amorphous Bi<sub>0.5</sub>Ta<sub>0.29</sub>Hf<sub>0.16</sub>Zn<sub>0.05</sub>O<sub>1.845</sub>
functional: ML-r²SCAN+rVV10
remark: a learned potential made the glass
formation energy relative to the pure elements: -2.36 eV/atom

amorphous Sb15S67Te18
functional: ML-r²SCAN+rVV10
remark: a learned potential made the glass
formation energy relative to the pure elements: 0.03 eV/atom

amorphous Ga<sub>18</sub>Ge<sub>39</sub>Se<sub>43</sub>
functional: ML-r²SCAN+rVV10
remark: a learned potential made the glass
formation energy relative to the pure elements: -0.22 eV/atom

amorphous Sb57La24K19 oxide
functional: ML-r²SCAN+rVV10
remark: a learned potential made the glass
formation energy relative to the pure elements: -2.15 eV/atom

amorphous Zn<sub>0.45</sub>In<sub>0.28</sub>Hf<sub>0.19</sub>Si<sub>0.08</sub>O<sub>1.41</sub>
functional: ML-r²SCAN+rVV10
remark: a learned potential made the glass
formation energy relative to the pure elements: -2.25 eV/atom

amorphous PSiCaO<sub>x</sub>N<sub>y</sub> (P:Si:Ca = 68:17:15, O:N = 50:50)
functional: ML-r²SCAN+rVV10
remark: a learned potential made the glass
formation energy relative to the pure elements: -1.75 eV/atom

amorphous Ge<sub>16</sub>Sb<sub>15</sub>Se<sub>69</sub>
functional: ML-r²SCAN+rVV10
remark: a learned potential made the glass
formation energy relative to the pure elements: -0.15 eV/atom

amorphous Ta<sub>0.38</sub>Ba<sub>0.29</sub>Si<sub>0.19</sub>Ga<sub>0.14</sub>O<sub>1.83</sub>
functional: ML-r²SCAN+rVV10
remark: a learned potential made the glass
formation energy relative to the pure elements: -3.04 eV/atom

amorphous Ta<sub>0.8</sub>Lu<sub>0.13</sub>Si<sub>0.07</sub>O<sub>2.335</sub>
functional: ML-r²SCAN+rVV10
remark: a learned potential made the glass
formation energy relative to the pure elements: -3.11 eV/atom

amorphous Zn<sub>62</sub>Zr<sub>38</sub>
functional: ML-DFT (r2SCAN)
remark: a learned potential made the glass
formation energy relative to the pure elements: -0.19 eV/atom

amorphous SiAlZrO<sub>x</sub>N<sub>y</sub> (Si:Al:Zr = 70:18:12, O:N = 53:47)
functional: ML-r²SCAN+rVV10
remark: a learned potential made the glass
formation energy relative to the pure elements: -2.11 eV/atom

amorphous TeYAlO<sub>x</sub>N<sub>y</sub> (Te:Y:Al = 52:26:22, O:N = 59:41)
functional: ML-r²SCAN+rVV10
remark: a learned potential made the glass
formation energy relative to the pure elements: -1.67 eV/atom

amorphous Si91Al9 oxynitride with 72% N
functional: ML-r²SCAN+rVV10
remark: a learned potential made the glass
formation energy relative to the pure elements: -1.54 eV/atom

amorphous In<sub>0.52</sub>Sn<sub>0.41</sub>Ge<sub>0.07</sub>O<sub>1.74</sub>
functional: ML-r²SCAN+rVV10
remark: a learned potential made the glass
formation energy relative to the pure elements: -1.77 eV/atom

amorphous Ge<sub>42</sub>Hf<sub>45</sub>In<sub>13</sub>
functional: ML-r²SCAN+rVV10
remark: a learned potential made the glass
formation energy relative to the pure elements: -0.34 eV/atom

amorphous Al<sub>19</sub>Ge<sub>29</sub>N<sub>3</sub>Ni<sub>49</sub> (density 2.765 g/cm³)
functional: ML-r²SCAN+rVV10
remark: a learned potential made the glass
formation energy relative to the pure elements: -0.12 eV/atom

amorphous Al<sub>0.37</sub>Ge<sub>0.33</sub>Sn<sub>0.3</sub>O<sub>1.815</sub>
functional: ML-r²SCAN+rVV10
remark: a learned potential made the glass
formation energy relative to the pure elements: -2.20 eV/atom

amorphous Ti<sub>0.7</sub>Sc<sub>0.2</sub>Zr<sub>0.1</sub>
functional: ML-DFT (r2SCAN)
remark: a learned potential made the glass
formation energy relative to the pure elements: 0.15 eV/atom

amorphous Sn<sub>0.54</sub>Zr<sub>0.38</sub>Al<sub>0.08</sub>O<sub>1.96</sub>
functional: ML-r²SCAN+rVV10
remark: a learned potential made the glass
formation energy relative to the pure elements: -2.57 eV/atom

amorphous Nb<sub>73</sub>Si<sub>9</sub>Zn<sub>18</sub>
functional: ML-DFT (r2SCAN)
remark: a learned potential made the glass
formation energy relative to the pure elements: -0.03 eV/atom

amorphous Pt95Ti5 oxide
functional: ML-r²SCAN+rVV10
remark: a learned potential made the glass
formation energy relative to the pure elements: -1.10 eV/atom

amorphous SiAlZrPO<sub>x</sub>N<sub>y</sub> (Si:Al:Zr:P = 30:28:24:18, O:N = 70:30)
functional: ML-r²SCAN+rVV10
remark: a learned potential made the glass
formation energy relative to the pure elements: -2.51 eV/atom

amorphous In60B40 oxide
functional: ML-r²SCAN+rVV10
remark: a learned potential made the glass
formation energy relative to the pure elements: -2.11 eV/atom

amorphous Ta<sub>0.84</sub>Zn<sub>0.16</sub>O<sub>2.26</sub>
functional: ML-r²SCAN+rVV10
remark: a learned potential made the glass
formation energy relative to the pure elements: -2.89 eV/atom